Estimates for ideal, clean interfaces

monoclinic lanthanum tantalate (100) grown on cubic rubidium auride oxide (110)
functional: surrogate r2SCAN+rVV10
work of separation: 1.1 J/m²